Calculated results with some random noise added

[approximate r2SCAN] HfO2 (space group P21/c), migration of interstitial In, monoclinic, charge +1: migration energy (within the (1 0 0) plane) = 2.51 eV